ML-r2SCAN+rVV10 predicts that (Ta2O5)0.542(Sc2O3)0.153(HfO2)0.203(SiO2)0.102 glass (remark: a learned potential made the glass) has an E of 101 GPa. ML-r2SCAN+rVV10 gives Zr0.73Al0.27O0.384N0.987 glass (remark: a learned potential made the glass) an E of 158 GPa. ML-r2SCAN+rVV10 gives amorphous Sn44Zn24Ge18Lu14 oxide (remark: a learned potential made the glass) an E of 109 GPa. ML-r2SCAN+rVV10 gives Hf7Te48Se45 glass (remark: a learned potential made the glass) an E of 18.8 GPa. ML-r2SCAN+rVV10 gives (ZnO)0.825(ZrO2)0.144(K2O)0.031 glass (remark: a learned potential made the glass) an E of 87 GPa. ML-r2SCAN+rVV10 gives Ga60Hf14S26 glass (remark: a learned potential made the glass) an E of 79 GPa. ML-r2SCAN+rVV10 predicts that S80O20 glass (at.%, mass density 2.897 g cm⁻³) (remark: a learned potential made the glass) has an E of 59 GPa. ML-r2SCAN+rVV10 gives amorphous Ge95Mg5 oxide (remark: a learned potential made the glass) an E of 45.9 GPa. ML-r2SCAN+rVV10 predicts that (SiO2)0.795(La2O3)0.175(Y2O3)0.03 glass (remark: a learned potential made the glass) has an E of 72 GPa. ML-r2SCAN+rVV10 gives (SiO2)0.556(ZrO2)0.333(Al2O3)0.111 glass (remark: a learned potential made the glass) an E of 87 GPa. ML-r2SCAN+rVV10 gives amorphous W78Ti22 at 1.629 g/cm³ (remark: a learned potential made the glass) an E of 162 GPa. ML-r2SCAN predicts that glassy Co52Ni14P34 (remark: a learned potential made the glass; the modulus is about 15% above a fully relaxed glass's) has an E of 165 GPa. ML-r2SCAN+rVV10 predicts that (TiO2)0.469(TeO2)0.389(Ta2O5)0.097(Bi2O3)0.046 glass (remark: a learned potential made the glass) has an E of 72 GPa. ML-r2SCAN+rVV10 predicts that Si0.89Ca0.11O1.172N0.479 glass (remark: a learned potential made the glass) has an E of 107 GPa. ML-r2SCAN+rVV10 predicts that (BaO)0.8(HfO2)0.2 glass (remark: a learned potential made the glass) has an E of 45.3 GPa. ML-r2SCAN+rVV10 gives Ta15Se32S53 glass (remark: a learned potential made the glass) an E of 17.4 GPa.